{"formula": "Fe₂NbNiSn₄Zr₂", "sg": "Pm, monoclinic", "xc": "ML-DFT-r2SCAN", "elastic constant C13 [GPa]": 74}
{"formula": "intermetallic Pt₅AgZn₄", "sg": "P4/mmm, tetragonal", "xc": "ML-DFT-r2SCAN", "elastic constant C13 [GPa]": 163}
{"formula": "scandium bismuth phosphide Sc₃Bi₂P", "sg": "P3̄m1, trigonal", "xc": "ML-DFT-r2SCAN", "elastic constant C13 [GPa]": 54}
{"formula": "TiRuF", "sg": "Pnma", "xc": "ML-DFT-r2SCAN", "elastic constant C13 [GPa]": 91}
{"formula": "NaO₁₂P₃Ti₂", "sg": "P1̄, triclinic", "xc": "ML-DFT-r2SCAN", "elastic constant C13 [GPa]": 52}
{"formula": "C₄NPt₅", "sg": "Immm, orthorhombic", "xc": "ML-DFT-r2SCAN", "elastic constant C13 [GPa]": 164}
{"formula": "Ca₃ClMoNdO₁₃Sn₃", "sg": "C2/m, monoclinic", "xc": "ML-DFT-r2SCAN", "elastic constant C13 [GPa]": 90}
{"formula": "cerium platinum phosphide CePtP", "sg": "P6₃/mmc, hexagonal", "xc": "ML-DFT-r2SCAN", "elastic constant C13 [GPa]": 73}
{"formula": "S₄SbSr", "sg": "P1̄, triclinic", "xc": "ML-r2SCAN+rVV10", "elastic constant C13 [GPa]": 19}
{"formula": "HfPtZnAl", "sg": "I-4m2", "xc": "ML-DFT-r2SCAN", "elastic constant C13 [GPa]": 146}
{"formula": "B₈H₁₁C₉N₁₁", "sg": "R32, rhombohedral", "xc": "ML-r2SCAN+rVV10", "elastic constant C13 [GPa]": 10}
{"formula": "MgAu2Sc4", "sg": "R-3m", "xc": "ML-DFT-r2SCAN", "elastic constant C13 [GPa]": 54}
{"formula": "intermetallic Sc₂IrMg", "sg": "P4/mmm, tetragonal", "xc": "ML-DFT-r2SCAN", "elastic constant C13 [GPa]": 63}
{"formula": "CaH₄O₈PV", "sg": "P2₁, monoclinic", "xc": "ML-r2SCAN+rVV10", "elastic constant C13 [GPa]": 39}
{"formula": "intermetallic La₂Pd₃FeGa₄", "sg": "P4̄m2, tetragonal", "xc": "ML-DFT-r2SCAN", "elastic constant C13 [GPa]": 92}
{"formula": "intermetallic YV₂Al₄", "sg": "I4/mmm, tetragonal", "xc": "ML-DFT-r2SCAN", "elastic constant C13 [GPa]": 38}
{"formula": "Ti2Se2As", "sg": "R-3m", "xc": "ML-r2SCAN+rVV10", "elastic constant C13 [GPa]": 21}
{"formula": "titanium vanadium germanide TiV₂Ge", "sg": "P4/mmm, tetragonal", "xc": "ML-DFT-r2SCAN", "elastic constant C13 [GPa]": 92}
{"formula": "intermetallic MgSc₅Ga₂Pd₃", "sg": "P6̄m2, hexagonal", "xc": "ML-DFT-r2SCAN", "elastic constant C13 [GPa]": 61}
{"formula": "Mg₂P₃Rh₃V", "sg": "Pnma, orthorhombic", "xc": "ML-DFT-r2SCAN", "elastic constant C13 [GPa]": 108}
{"formula": "intermetallic LaCa₃Ag", "sg": "Cm, monoclinic", "xc": "ML-DFT-r2SCAN", "elastic constant C13 [GPa]": 14}
{"formula": "Br₄I₂Rb₂Sn", "sg": "P4₃22, tetragonal", "xc": "ML-r2SCAN+rVV10", "elastic constant C13 [GPa]": 9}
{"formula": "In₅IrO₂₄P₆", "sg": "R3, rhombohedral", "xc": "ML-r2SCAN+U", "elastic constant C13 [GPa]": 97}
{"formula": "Am₃C₂N", "sg": "C2/c, monoclinic", "xc": "ML-DFT-r2SCAN", "elastic constant C13 [GPa]": 58}